Surrogate-model predictions

TaTe4(100) [P4/mcc] on Nb(100) [Im-3m] by estimated r2SCAN+rVV10 → work of separation W_sep 2.86 J/m^2
Sr(111) on TiSi(210) by estimated r2SCAN+rVV10 (remark: this method has passed no lab check, and failed one on pairs that react) → work of separation W_sep 1.66 J/m^2
TiAlN2(001) [P4/mmm] [rock salt (100)] on TlInSe2(211) [I4/mcm] by estimated r2SCAN+rVV10 (remark: this method failed a lab check: work of separation) → work of separation W_sep 1.04 J/m^2
MoGe2(001) [Pnma] on InAs(110) [F-43m] by estimated r2SCAN+rVV10 (remark: this method failed a lab check: work of separation) → work of separation W_sep 1.94 J/m^2
V3B2(100) [P4/mbm] on TbAs(100) [Fm-3m] by estimated r2SCAN+rVV10 → work of separation W_sep 2.8 J/m^2
Ca2PI(0001) [R-3m] on RbLuSe2(0001) [R-3m] by estimated r2SCAN+rVV10 → work of separation W_sep 0.22 J/m^2
Fm-3m YH2(110) on Pm-3m LaZn(110) by estimated r2SCAN+rVV10 → work of separation W_sep 2.08 J/m^2
Al(111) [Fm-3m] on K2PdCl4(001) [P4/mmm] by estimated r2SCAN+rVV10 (remark: this method failed a lab check: work of separation) → work of separation W_sep 0.2 J/m^2
LaRh2(100) [Fd-3m] on LaN(100) [Fm-3m] by estimated r2SCAN+rVV10 (remark: this method failed a lab check: work of separation) → work of separation W_sep 2.33 J/m^2
La(001) on VB(101) (CrB structure) by estimated r2SCAN+rVV10 (remark: this method has passed no lab check, and failed one on pairs that react) → work of separation W_sep 2.8 J/m^2
YRh2(110) [Fd-3m] on NbN(100) [Fm-3m] by estimated r2SCAN+rVV10 → work of separation W_sep 2.69 J/m^2
Au(100) [Fm-3m] on Zr2Si(001) [I4/mcm] by estimated r2SCAN+rVV10 → work of separation W_sep 4.21 J/m^2
Fm-3m NaF(100) on P4/nmm AgLaOS(001) by estimated r2SCAN+rVV10 → work of separation W_sep 0.46 J/m^2
Ga(010) on Ta-terminated Ta2N(0001) by estimated r2SCAN+rVV10 (remark: this method has passed no lab check, and failed one on pairs that react) → work of separation W_sep 3.73 J/m^2
Ag(111) on Li2CO3(001) by estimated r2SCAN+rVV10 (remark: this method failed a lab check: a work of adhesion's change between two substrates) → work of separation W_sep 0.42 J/m^2
Nb6C5(021) [C2/m] on Cu(111) [Fm-3m] by estimated r2SCAN+rVV10 → work of separation W_sep 2.79 J/m^2
GaN(110) [F-43m] on CaP(10-10) [P-62m] by estimated r2SCAN+rVV10 → work of separation W_sep 1.77 J/m^2
MgH2(101) [P42/mnm] on KAgO(110) [I4/mmm] by estimated r2SCAN+rVV10 → work of separation W_sep 0.8 J/m^2
Cu(100) [Fm-3m] on Mg2V2O7(010) [P-1] by estimated r2SCAN+rVV10 (remark: this method failed a lab check: work of separation) → work of separation W_sep 0.91 J/m^2
Sr2SnS4(100) [Ama2] on Ag2O3(010) [Fdd2] by estimated r2SCAN+rVV10 → work of separation W_sep 1.36 J/m^2
Ti(0001) on Nb2C(0001) (anti-CdI2 structure) by estimated r2SCAN+rVV10 (remark: this method has passed no lab check, and failed one on pairs that react) → work of separation W_sep 4.8 J/m^2
CdSe(10-10) [P63mc] on Ag4SiO4(101) [P42/n] by estimated r2SCAN+rVV10 → work of separation W_sep 1.04 J/m^2
Pd3Sn(100) [Pm-3m] on AgAuF4(100) [I4/mcm] by estimated r2SCAN+rVV10 (remark: this method failed a lab check: work of separation) → work of separation W_sep 1.18 J/m^2
GeSb2Te4(0001) [R-3m] on Bi2O2S(110) [Pnnm] by estimated r2SCAN+rVV10 → work of separation W_sep 0.29 J/m^2